These calculated values have been blurred a little, so none is exact

When the Sc-Ca pair (Sc_Zr–Ca_Zr) in monoclinic O₂Zr (P2₁/c, no. 14) is calculated with approximate hybrid DFT (HSE06), the binding energy Eb (EF at midgap, isolated defects minus complex) is -0.61 eV.
When the Ti-Si pair (Ti_Al–Si_Al) in wurtzite AlN is calculated with approximate hybrid DFT (HSE06), the binding energy Eb (Si_Al⁺ + Ti_Al⁻ + e⁻ → (Si_Al-Ti_Al)⁻, isolated defects minus complex) is 0.88 eV.